Learned estimates of DFT results for possibly hypothetical materials.

junction between Sr0.5Pb0.5SnO3 and PbSnO3, (001) orientation, at the in-plane lattice constant of SrSn0.5Ti0.5O3 by an ML model of a dielectric-dependent hybrid with spin–orbit coupling (remark: this method failed a lab check) -> CBO (second layer − the first layer) -0.17 eV